Estimates for ideal, clean interfaces

1. tetragonal MgSiAs$_2$(101) grown on tetragonal Mg$_2$NF(001): ML-estimated r2SCAN+rVV10 work of interfacial separation 0.85 J/m²